Estimates, from a fitted model

Columns: ML-estimated Poisson ratio; ML-estimated θ_D [K]; ML-estimated atomic volume [Å³/atom]
CaTb3Ge2Cl3O8 | 0.31, 360, 16.26
Na3EuF6 | 0.28, 350, 14.15
Zr0.9Sc0.1C | 0.19, 700, 13.18
nitrogen(III) fluoride (space group P2_1/c) | 0.27, 150, 15.39
Al0.96Ga0.04As | 0.26, 390, 22.7
K4AlF7 | 0.27, 350, 16.15
Fe27ZnPt6B2 | 0.33, 340, 12.43
Ba0.92Ni4Sb5.3Ge6.7 | 0.26, 310, 20.4
Al0.46Pt0.54B | 0.29, 440, 10.44
C7H8N4O (space group P2_1) | 0.30, 320, 9.36
H12N2O3Rb | 0.28, 320, 9.44
LuGa2Ir | 0.33, 240, 17.49
H4PdS4 | 0.30, 230, 15.34
Ge8Rh5 (space group P-421c) | 0.30, 350, 15.68
FeS6O13 | 0.27, 280, 14.96
Al3Gd3O12Yb2 | 0.27, 490, 12.05
Y3As5 | 0.24, 310, 22.2
AlGa | 0.31, 320, 17.89
Zr6Co4Sn3C5 | 0.26, 420, 14.57
Ca3.37Tb0.63Bi3 | 0.25, 190, 31.6
LaMoBrO4 | 0.30, 290, 17.19
NaCl3F10 | 0.29, 190, 15.35
Zn3Hf2In3N2 (space group Fm-3m) | 0.29, 260, 16.60
Ta0.5Nb0.5N0.98 | 0.22, 590, 10.69
Zr2Nb2C3N | 0.21, 710, 11.75
HgMnCo2 | 0.34, 250, 13.76
Nd2BaGa2O7 | 0.27, 450, 13.39
Zn0.5Mg1.5BN2Br | 0.32, 360, 15.93
Sc2V8P9O | 0.23, 530, 14.07
BeCd4S5 | 0.35, 250, 22.3
H2Ge2O5 | 0.25, 470, 9.98
Os0.85Co0.15 | 0.23, 460, 13.58